These calculated values have been blurred a little, so none is exact

A Ca_Al substitution next to lithium substituting for aluminum in wurtzite AlN (P63mc) was studied in approximate HSE06, where its ε(0/-2) above the valence band maximum equals 1.62 eV.
The first-neighbour pair formed by the La_Zr substitutional defect and one Al atom in place of a host Si atom in zircon-type ZrSiO4 was studied in approximate HSE06 (remark: the host may rearrange around Al_Si–La_Zr(+1)), where its transition level above valence band (+1/-1) equals 0.69 eV.
Carbon substituting for nitrogen next to a H_i interstitial in β-Si3N4 (P63/m) was studied in approximate HSE06, where its transition level above valence band (0/-2) equals 4.58 eV.
Al on Zr's site next to Ti on Hf's site in HfZrO4 (Pc) (an ordered alloy) was studied in approximate HSE06 (remark: the host may rearrange around Al_Zr–Ti_Hf(+1)), where its +1/0 ionization level above the VBM equals 0.41 eV.
Within approximate HSE06, a nearest-neighbor pair of substitutional N on the C sublattice and B at a C site in 4H-SiC is found to have a +1/0 level, VBM-referenced of 0.4 eV.
The Be_Ga-Si_As pair in zinc-blende GaAs was studied in approximate HSE06, where its 0/-1 charge-state transition energy above the VBM equals 0.32 eV.
N substituting for O next to N in place of one O atom in monoclinic HfO2 (P21/c) was studied in approximate HSE06, where its position of the +2/+1 level above the VBM equals 2.79 eV.
Within approximate HSE06, a Ga atom occupying a Zr site next to a vacancy on the O site in monoclinic ZrO2 (P21/c) is found to have a ε(-2/-3) referenced to the valence band edge of 4.94 eV.
The N-on-P substitution next to the O-on-P substitution in zinc-blende InP (F-43m) was studied in approximate HSE06, where its ε(+1/0) above the valence band maximum equals 1.79 eV.
Within approximate HSE06, a S_O substitution in quartz-type GeO2 (remark: the host may rearrange around S_O(+2)) is found to have a +2/+1 ionization level above the VBM of 1 eV.
Within approximate HSE06, a complex of an As atom occupying a N site and a Fe atom occupying a Ga site in wurtzite GaN is found to have a 0/-1 ionization level above the VBM of 2.75 eV.
The 1NN complex of Cl on the O sublattice with the V_O defect in α-Al2O3 (R-3c) was studied in approximate HSE06, where its +3/+2 thermodynamic level (from VBM) equals 3.33 eV.
Within approximate HSE06, the As_Si-V_Si pair in low quartz (SiO2) (remark: As_Si–v_Si(-3) may not be converged; As_Si–v_Si(-5) can rearrange into a lower defect; the host may rearrange around As_Si–v_Si(-5); As_Si–v_Si(-5) may not be converged) is found to have a -3/-5 level, VBM-referenced of 6.72 eV.
Within approximate HSE06, one N atom in place of a host O atom as a nearest neighbour of Ga substituting for In in cubic In2O3 is found to have a location of ε(+2/+1) above the valence band edge of 2.21 eV.
Within approximate HSE06, a vacancy on the zinc site in wurtzite ZnO is found to have a +1/0 level, VBM-referenced of -0.05 eV.
An interstitial O atom and In at a site normally held by Si side by side in silicon was studied in approximate HSE06, where its transition level above valence band (0/-1) equals 0.05 eV.